Output of a DFT surrogate for real and hypothetical materials (not simulated directly)

* Al(H) alloy at 500 K: ML-DFT-r2SCAN free energy of segregation to grain boundaries -0.2 eV
* hexagonal BaRh(10$\bar{1}$1) slab (P6$_{3}$/mmc): ML-DFT-PBEsol work function 2.4 eV
* monoclinic K$_{4}$As$_{2}$O$_{7}$(112) slab (C2/c): ML-DFT-r2SCAN surface energy 0.4 J/m²
* tetragonal Cd$_{2}$SeTe (I$\bar{4}$2d), Te/Se site exchange, charge: 0: ML-r2SCAN+rVV10 energy to exchange two nearby atoms 0.1 eV
* Cd2TeS (I-42d): ML-r2SCAN and r2SCAN+rVV10 static dielectric constant 10
* DyKO2 (P6_422), N-on-O substitution, in the growth environment that most promotes this defect: ML-r2SCAN with HSE06 band edges (remark: further charges may be stable) formation energy with Fermi level in mid gap 1.9 eV
* Sc2ZrTiP4 (#10): ML-DFT-r2SCAN formation energy -1.5 eV per atom
* In$_{0.4375}$Al$_{0.5625}$As$_{0.5625}$P$_{0.4375}$/Al$_{0.25}$Ga$_{0.75}$As$_{0.75}$Sb$_{0.25}$ heterostructure (substrate: InP(001)): ML-HSE06 + spin-orbit coupling (remark: this method failed a lab check) hole barrier from the first layer into the second -0.6 eV
* orthorhombic Y$_{2}$Zn$_{5}$In (Cmcm), vacancy-mediated Zn self-diffusion, path: the easiest: ML-r2SCAN on a learned potential's paths migration barrier 0.5 eV
* film of cubic Fe(111) on hexagonal TaB$_{2}$(10$\bar{1}$2): ML-r2SCAN+rVV10 (remark: this method failed a lab check) work of separation 4.9 J/m²
* tetragonal Y$_{2}$RhPd$_{4}$Sb$_{3}$ (P$\bar{4}$m2): ML-DFT-HSE06 estimated band gap 0.0 eV
* triclinic Rb$_{3}$GePSe$_{7}$ (P$\bar{1}$), F atom occupying a Se lattice site: ML-DFT-HSE06 (remark: further charges may be stable) transition level above valence band (0/-1) 1.4 eV